# Predictions of a model fitted to DFT for materials that may not exist

(100) NiGe₂O₅ surface [C2/c], from the bulk band edges; ML-r²SCAN; ionization energy: 7.0 eV
(112) Ga₂Ca₃N₄ surface [I4₁/acd], from the bulk band edges; ML-HSE; ionization energy: 3.5 eV
C8H18N4O3 [C2/c], (100) surface, from the bulk band edges; ML-r²SCAN; ionization energy: 5.2 eV
K3Os(FO2)(CN)4·H2O [P-1], (110) surface, from the bulk band edges; ML-r²SCAN+rVV10; ionization energy: 5.9 eV
(011) BrOF₃ surface [P2₁2₁2₁], from the bulk band edges; ML-HSE; ionization energy: 9.5 eV
(10-14) Sr₃As₂S₈ surface [R-3m], from the bulk band edges; ML-HSE; ionization energy: 6.0 eV
(111) YSiO₂N surface [Cmcm], from the bulk band edges; ML-r²SCAN+rVV10; ionization energy: 6.0 eV
(010) CdGe₂O₅ surface [Pbam], from the bulk band edges; ML-HSE; ionization energy: 9.1 eV
(010) In₄Ca₄O₁₁ surface [Pm], from the bulk band edges; ML-HSE; ionization energy: 6.4 eV
Ca3In2P4 [Pnnm], (110) surface, from the bulk band edges; ML-r²SCAN+rVV10; ionization energy: 3.9 eV
(130) Cu₂Ni₃O₅ surface [Immm], from the bulk band edges; ML-r²SCAN; ionization energy: 4.5 eV
(100) Lu₂Se₃O₉ surface [P2₁/c], from the bulk band edges; ML-r²SCAN; ionization energy: 7.4 eV
(010) TiFr₂As₂ surface [Ibam], from the bulk band edges; ML-HSE; ionization energy: 2.3 eV
Rb2PaF7 [C2/c], (20-1) surface, from the bulk band edges; ML-r²SCAN; ionization energy: 8.8 eV
(001) Al₂CaSiS₆ surface [P1], from the bulk band edges; ML-HSE; ionization energy: 7.3 eV
(100) Bi₂Te₃O₉ surface [P2₁/c], from the bulk band edges; ML-r²SCAN; ionization energy: 6.3 eV
(010) K₂S₃ surface [Cmc2₁], from the bulk band edges; ML-r²SCAN+rVV10; ionization energy: 4.0 eV
(10-11) TlSbTe₂ surface [R-3m], from the bulk band edges; ML-HSE; ionization energy: 4.4 eV
(013) AuZnO₂ surface [P-1], from the bulk band edges; ML-r²SCAN+U; ionization energy: 5.7 eV
FeAl2O4 [Fd-3m], (100) surface, from the bulk band edges; ML-r²SCAN+U; ionization energy: 4.5 eV
(102) SnZnSi₄O₁₀ surface [P4/ncc], from the bulk band edges; ML-HSE; ionization energy: 7.1 eV
(20-1) Be₂FrF₅ surface [C2], from the bulk band edges; ML-HSE; ionization energy: 10.3 eV
(111) CoP₄ surface [P-1], from the bulk band edges; ML-HSE; ionization energy: 5.6 eV
HgZn4Se5 [I-4], (100) surface, from the bulk band edges; ML-r²SCAN+rVV10; ionization energy: 5.8 eV